Approximate values from a learned model for known or invented materials

Calculations on MgZn3(CO3)4 (R32) with ML-hybrid DFT (HSE06) yield an estimated direct band gap of 6.27 eV. Calculations on K2MgSnO4 (I-4) with ML-r2SCAN shifted to the HSE06 gap yield a n_⊥c (λ = 589 nm) of 1.71. Calculations on ScMnGe (Pnma) with ML-DFT (r2SCAN) yield a 44 component of the elastic stiffness tensor in Voigt notation of 71.0 GPa. Calculations on PtPdSb4 (P21/c) with ML-DFT (r2SCAN) yield a worst-axis resistivity scaling figure of merit ρ_0 × λ of 66 ×10⁻¹⁶ Ω m². With ML-r2SCAN+rVV10 shifted to the HSE06 gap, we obtain for AsS3 (R3m) a long-wavelength birefringence of 0.31. Calculations on PbAg2TeS2 (Imm2) with ML-DFT (r2SCAN) yield a total DOS at the Fermi energy of 0.119 per eV per atom. With ML-r2SCAN+SOC, we obtain for P4O7S (P1) a spin-splitting coefficient α for conduction electrons of 0.0599 eV Å. With ML-DFT (r2SCAN), we obtain for Sr15Mg2ZnSi9 (P63/mcm) an imaginary part of the relative permittivity at 633 nm of 14.9. With ML-DFT (r2SCAN), we obtain for Zr4TiN3 (R-3m) a volume-normalized absorption cross section of a small nanosphere in water (700–1350 nm) of 5.11 μm²/μm³. With ML-DFT (r2SCAN), we obtain for ZnFe4Cu2B3Pd8 (Cmmm) a magnetic moment of 0.030 Bohr magnetons per atom. Calculations on FrRbMgSn (Pnna) with ML-DFT (r2SCAN) yield a m_h* along c of 3.3 m0. With ML-DFT (r2SCAN), we obtain for Hf2Co12P7 (P4mm) a Debye temperature of 541 K. With ML-DFT (r2SCAN), we obtain for Ta5Ni3Mo3Rh6O24 (C2/m) a Debye velocity of 3.43 km/s. Calculations on NiCo5(TaO4)6 (P1) with ML-r2SCAN+U yield a maximum local spin magnetic moment μ_spin within a sphere of 2.05 μ_B. With ML-r2SCAN and r2SCAN+rVV10, we obtain for RbMgSiTe3 (C2/c) an ionic contribution to the dielectric constant of 3.90. With ML-DFT (r2SCAN), we obtain for MgHfAg2 (P4/mmm) a volume-normalized absorption cross section of a small nanosphere in water (700–1350 nm) of 5.96 μm²/μm³.